Estimates, from a fitted model

Columns: ML-estimated isotropic shear modulus [gigapascals]; ML-estimated elastic modulus [gigapascals]; ML-estimated room-temperature thermal conductivity [W/(m K)]; ML-estimated atomic volume Ω [Å³]
Ti0.9W0.1: 40.6 107 12 17.29
Ti2TeC: 84 206 21 15.09
Al2WY: 67 172 14 18.84
C0.9975P0.0025: 539 1149 1900 5.73
YbSi12: 53 131 13 18.96
CrNbTe4: 22.7 57 2.8 25.6
Bi3PS2: 15.3 39.5 1.0 27.2
Pd5AsP2: 37.0 104 17 14.83
Sn2N2S: 59 148 13 15.55
N8O: 4.22 10.8 2.2 13.97
PtAs3 (space group Im-3): 68 171 9 19.46
PbPtRu6N4: 82 212 12 12.24
TiSb2ZnPt2: 46.2 123 3.0 19.71
Ba0.42Ni4Sn6.5Sb5.5: 44.3 113 22 22.6
Be2GeS4: 38.1 97 7.1 17.66
Zn0.25Sb0.75: 25.8 67 2.7 28.7